crystal, space group, method, G-modulus [GPa]
Zr24Ni8B3As14, "P-62m, #189", ML-DFT-r2SCAN, 83
TiVO4 (titanium vanadium oxide), "Pmma, #51", ML-r²SCAN+rVV10, 80
K2Mg2Be3F12 (potassium magnesium beryllium fluoride), "P213, #198", ML-DFT-r2SCAN, 30.1
CoPdGe, Pnma, ML-DFT-PBEsol, 56
Ta3WS8 (tantalum tungsten sulfide), "Ama2, #40", ML-r²SCAN+rVV10, 31.9
Ti3Cu2C2 (titanium copper carbide), "R-3m, #166", ML-DFT-r2SCAN, 88
Cs7SbTe2, "Cmc21, #36", ML-r²SCAN+rVV10, 4.69
Li12Ag5Br2Cl15, "Immm, #71", ML-DFT-r2SCAN, 15.7
intermetallic Ti22Zn7CrGa4, "I4/mmm, #139", ML-DFT-r2SCAN, 60
intermetallic TiTa2Y, "F-43m, #216", ML-DFT-r2SCAN, 31.5
Ca3Ge2O7, "P21/c, #14", ML-DFT-r2SCAN, 38.5
Sc3Ru3SnP2 (scandium ruthenium tin phosphide), "P-62m, #189", ML-DFT-r2SCAN, 91
intermetallic Ca2Ag2Zn3, "C2/m, #12", ML-DFT-r2SCAN, 22.1
Sb4Ti3SnO14, "R-3m, #166", ML-DFT-r2SCAN, 82
V4BiB (vanadium bismuth boride), "P4/mcc, #124", ML-DFT-r2SCAN, 79
HfZr5O3 (hafnium zirconium oxide), "C2/m, #12", ML-DFT-r2SCAN, 89